Neural-network predictions (not calculations):

Cu4FeS4 (I-42m); ML-r²SCAN; ħω_p: 1.7 eV
NbNi<sub>2</sub>As<sub>3</sub> (Pnma); ML-r²SCAN+rVV10; ħω_p: 3.0 eV